Machine-learning estimates, not calculations

low quartz (silicon(IV) oxide), zinc–sodium complex (Zn_Si–Naᵢ); estimated HSE06; binding energy (positive if they attract) (Fermi level at the conduction band's bottom) 0.63 eV
zinc monoxide (ZnO), yttrium–chromium complex (Y_Zn–Crᵢ); ML-HSE06; binding energy (positive if they attract) (Y_Zn(+1) + Cr_i(0) → Y_Zn–Cr_i(+1)) 0.2 eV
gallium mononitride (GaN), carbon–lithium complex (Cᵢ–Liᵢ); ML-estimated HSE06; binding energy (positive if they attract) (C_i(+1) + Li_i(+1) → C_i–Li_i(+2)) -0.1 eV
baddeleyite (zirconium(IV) oxide), chromium interstitial defect neighboring a vanadium interstitial defect; ML-predicted HSE06; binding energy (positive if they attract) (Cr_i(+2) + vanadium_i(+2) → Cr_i–vanadium_i(+4)) -0.42 eV
α-aluminum(III) oxide (R3̄c), lutetium–antimony complex (LuAl–SbAl); surrogate HSE06; binding energy (positive if they attract) (between neutral defects) 0.27 eV
3C-carborundum (F4̄3m), germanium–molybdenum complex (GeC–MoC); estimated HSE06; binding energy (positive if they attract) (Ge_C(0) + Mo_C(+1) → Ge_C–Mo_C(+1)) 0.05 eV
beta-gallium sesquioxide (C2/m), titanium–nickel complex (Ti_Ga–Niᵢ); ML-predicted HSE06; binding energy (positive if they attract) (Ti_Ga(+1) + Ni_i(0) → Ti_Ga–Ni_i(+1)) 0.13 eV
wurtzite AlN (P63mc), Ge on Al's site next to Te on N's site; ML-predicted HSE06; binding energy (positive if they attract) (Fermi level at the valence band's top) -1.17 eV
ferroelectric orthorhombic hafnium(IV) oxide, lutetium–tungsten complex (LuHf–WHf); ML-predicted HSE06; binding energy (positive if they attract) (between neutral defects) 3.15 eV
β-trisilicon tetranitride (P6₃/m), carbon–phosphorus complex (CSi–PN); estimated HSE06; binding energy (positive if they attract) (C_Si(+1) + P_N(+1) → C_Si–P_N(+2)) 3.12 eV
elemental silicon (Si), lithium–sodium complex (Liᵢ–Naᵢ); ML-predicted HSE06; binding energy (positive if they attract) (Li_i(+1) + Na_i(+1) + 2 e⁻ → Li_i–Na_i(0)) 0 eV
zinc-blende Si₀.₅Ge₀.₅, platinum–antimony complex (PtSi–SbGe), chemically ordered alloy; estimated HSE06; binding energy (positive if they attract) (Pt_Si(0) + Sb_Ge(+1) → Pt_Si–Sb_Ge(+1)) 0.31 eV
bixbyite diindium trioxide (Ia3̄), boron–lithium complex (B_In–Liᵢ); ML-estimated HSE06; binding energy (positive if they attract) (Fermi level at the conduction band's bottom) 0.59 eV
MgO (Fm-3m), Re on Mg's site next to Zn on Mg's site; ML-HSE06; binding energy (positive if they attract) (Fermi level at the conduction band's bottom) 0.44 eV
ordered Hf₀.₅Zr₀.₅O₂ (Pc), aluminum–vacancy complex (AlHf–VHf), chemically ordered alloy; surrogate HSE06; binding energy (positive if they attract) (Al_Hf(-1) + v_Hf(0) → Al_Hf–v_Hf(-1)) 0.96 eV
zircon-type hafnium(IV) silicate, silver–yttrium complex (AgSi–YSi); estimated HSE06; binding energy (positive if they attract) (Ag_Si(0) + Y_Si(-1) → Ag_Si–Y_Si(-1)) 0.5 eV